Values estimated by a neural network for possibly hypothetical materials:

[ML-r2SCAN+rVV10] MnGeS3 [P21/m]: ħω_p = 1.69 eV
[ML-r2SCAN, from the Fermi surface] YV2Cr2Au5 [P-6]: mean plasma energy ħω_p = 2.41 eV
[ML-r²SCAN] Sc3RhFe2NbGe2 [Amm2]: ħω_p = 1.98 eV
[ML-r²SCAN] Mg3V [I4/mmm]: ħω_p = 3.12 eV
[ML-r2SCAN+rVV10] LiCo5Sn5S8O6 [R-3m]: ħω_p = 1.28 eV
[ML-r²SCAN] tetragonal AlHfTiZr [I-4m2]: ħω_p = 2.79 eV
[ML-r²SCAN] tetragonal Au8Ba24PtRh4Zn3 [P4mm]: ħω_p = 1.77 eV
[ML-r²SCAN] hexagonal B4CeCo6Tm [P6/mmm]: ħω_p = 2.70 eV
[ML-r²SCAN] monoclinic Ga2MgPd2 [P2_1/c]: r2SCAN plasma frequency = 4.20 eV
[ML-r²SCAN] orthorhombic AlNiY [Pbcm]: ħω_p = 2.97 eV
[ML-r²SCAN] Ti6Co5Rh [Immm]: ħω_p = 3.64 eV
[ML-r²SCAN] AgGa2GeS4 [I-42m]: ħω_p = 2.43 eV
[ML-r²SCAN] hexagonal CNi2 [P6_3/mmc]: ħω_p = 4.97 eV
[ML-r²SCAN] hexagonal AgGa3Hf5 [P6_3/mcm]: ħω_p = 2.88 eV
[ML-r²SCAN] tetragonal CaRh4Sn3Sr2 [P-4m2]: ħω_p = 3.05 eV
[ML-r²SCAN] monoclinic Ag2Pd3Pt [P2_1/m]: ħω_p = 4.51 eV
[ML-r²SCAN] orthorhombic Al5Co5Ru2Y8 [Pnna]: ħω_p = 1.58 eV
[ML-r²SCAN] Sr3Mg2Sn [P-3m1]: ħω_p = 2.63 eV
[ML-r²SCAN] monoclinic Eu2Fe9Ge6Ni4Si10 [C2/m]: ħω_p = 1.57 eV
[ML-r²SCAN] Ni4AlSi3 [R3]: ħω_p = 3.28 eV
[ML-r²SCAN] orthorhombic Ag5Ba2In4 [Fmmm]: ħω_p = 3.59 eV
[ML-r²SCAN] orthorhombic BOs2Sc [Cmcm]: ħω_p = 4.00 eV
[ML-r²SCAN] orthorhombic CuGa6Ir5 [Immm]: ħω_p = 4.37 eV
[ML-r²SCAN] Mg9AlV3Bi3Pd16 [P4/m]: ħω_p = 2.88 eV
[an ML model of the bands' velocities (r2SCAN, with PBEsol's spin-orbit correction)] hexagonal Al3Fe10Sb3 [P-62m]: r2SCAN plasma frequency = 2.94 eV
[ML-r²SCAN] tetragonal GaGd3Ni10Pd [P-42_1m]: ħω_p = 2.64 eV
[ML-r²SCAN] Pr5AmN6 [Pc]: ħω_p = 0.89 eV
[ML-r²SCAN] Zr4CuAs [I422]: ħω_p = 2.96 eV
[ML-r²SCAN] tetragonal Pa3Sc2 [P4/mbm]: ħω_p = 3.70 eV
[ML-r²SCAN] tetragonal AgNSc2Y [P4/mmm]: ħω_p = 2.86 eV
[ML-r2SCAN, from the Fermi surface] orthorhombic PdSnYb: mean plasma energy ħω_p = 3.27 eV
[ML-r²SCAN] orthorhombic Mg2Sn9Y5 [Immm]: r2SCAN plasma frequency = 3.27 eV